Q: What does ML-r2SCAN+U+rVV10 give for monoclinic CdSnO2(001) surface [C2/m, monoclinic]?
A: The surface energy is 0.29 J/m^2.

Task: estimate the ML-r²SCAN result for Sn at infinite dilution in cubic Mn [P4132, cubic].
Answer: dissolution energy from the elemental solute -0.06 eV